Estimates for ideal, clean interfaces

We ran surrogate r2SCAN+rVV10 on Cmcm TiSi2(001) on P4/mmm TiAl(001) and found that its W$_{sep}$ is 4.61 J/m².

When tetragonal NbP (101) deposited on cubic Li$_2$Se (110) is calculated with surrogate r2SCAN+rVV10 (remark: this method failed a lab check: work of separation), the W$_{sep}$ is 1.25 J/m².

When rhombohedral KDyS$_2$ (0001) deposited on monoclinic GdTaO$_4$ (010) is calculated with surrogate r2SCAN+rVV10, the W$_{sep}$ is 0.33 J/m².

We ran surrogate r2SCAN+rVV10 on Cmcm FeAl6(001) on Cmcm MgTi2O5(001) (remark: this method failed a lab check: work of separation) and found that its W$_{sep}$ is 1.41 J/m².

When Cmcm CaTi2O4(010) on P4/mbm Hf3Ge2(111) is calculated with surrogate r2SCAN+rVV10, the W$_{sep}$ is 2.31 J/m².

When hexagonal SrPd$_5$ (0001) deposited on hexagonal YGa$_2$ (0001) is calculated with surrogate r2SCAN+rVV10, the W$_{sep}$ is 4.04 J/m².

When hexagonal Nb$_3$S$_4$ (10$\bar{1}$0) deposited on tetragonal NbP (001) is calculated with surrogate r2SCAN+rVV10, the W$_{sep}$ is 2.92 J/m².

We ran surrogate r2SCAN+rVV10 on cubic CsH (100) deposited on monoclinic InTaO$_4$ (110) and found that its W$_{sep}$ is 1.11 J/m².